Estimates, from a fitted model

# ML-estimated transverse velocity [km s⁻¹]; ML-estimated melting temperature [K]; ML-estimated thermal conductivity [W/(m K)]; ML-estimated Debye temperature [K]; ML-estimated bulk modulus [gigapascals]
NdBa2Fe3O8: 3.3, 1800, 3.32, 429, 133
Be2GeS4 (R-3): 3.6, 1500, 6.8, 442, 71
Na7NbP4: 2.7, 1100, 1.96, 310, 28.9
Co3N (tricobalt nitride): 3.1, 1300, 6.7, 429, 207
Ga4Se3: 2.2, 960, 1.58, 254, 40.5
InZnTeP: 2.3, 1300, 5.0, 252, 59